Estimated by a model fitted to DFT

{"compound": "wurtzite ZnO", "space_group": "P63mc", "system": "single F interstitial directly beside In substituting for Zn", "method": "surrogate HSE06", "pair binding energy at total charge +1 [eV]": 0.14}
{"compound": "sapphire (Al2O3)", "system": "O interstitial beside C substituting for O", "method": "estimated HSE06", "binding energy (positive if they attract) (C_O(+6) + O_i(0) → C_O–O_i(+6)) [eV]": 2.26}
{"compound": "zinc-blende CdTe", "system": "Ni atom occupying a Cd site beside As at a Te site", "method": "surrogate HSE06", "binding energy associated with As_Te(+1) + Ni_Cd(0) → As_Te–Ni_Cd(+1) [eV]": 0.23}
{"compound": "rutile SnO2", "system": "Mg on Sn's site next to a vacancy of Sn", "method": "ML-predicted HSE06", "binding energy of the pair in charge state -1 [eV]": 1.57}
{"compound": "bixbyite In2O3", "space_group": "Ia-3", "system": "indium atom occupying an oxygen site next to molybdenum in place of one indium atom", "method": "estimated HSE06", "binding energy (positive if they attract) (In_O(+3) + Mo_In(+2) → In_O–Mo_In(+5)) [eV]": -1.3}
{"compound": "4H-SiC", "system": "complex of substitutional Bi on the C sublattice and a vacant C site", "method": "ML-HSE06", "binding energy (attraction positive) for Bi_C(+1) + v_C(+2) → Bi_C–v_C(+3) [eV]": 0.91}
{"compound": "β-Ga2O3", "system": "C on O's site next to Ga on O's site", "method": "ML-predicted HSE06", "binding energy evaluated at mid-gap [eV]": 0.93}
{"compound": "bulk 2H-MoS2", "system": "Ti-on-Mo substitution directly beside the Be interstitial", "method": "surrogate HSE06", "binding energy evaluated at mid-gap [eV]": 2.08}